Surrogate-model predictions for real and hypothetical materials.

| Formula | Symmetry | System | Method | Remark | Result |
|---|---|---|---|---|---|
| tetragonal Na<sub>2</sub>PdF<sub>6</sub> | P4<sub>2</sub>/mnm | - | ML-r2SCAN shifted to the HSE06 gap | - | efficiency of an ideal solar cell 0.5 μm thick by direct absorption 0.0 % |
| YMg(100) (Pm-3m)/cadmium oxide (100) (Fm-3m) | - | - | ML-r2SCAN+rVV10 with HSE06 band edges | this method failed a lab check | hole barrier 2.10 eV |
| tetragonal K<sub>4</sub>PbUSi<sub>4</sub>O<sub>14</sub> | P-4n2 | - | ML-r2SCAN | - | electron density of states mass 29 m_e |
| rhombohedral AgInO<sub>2</sub> | R-3m | (0001) surface, from the bulk band edges | ML-r2SCAN | - | electron affinity 3.63 eV |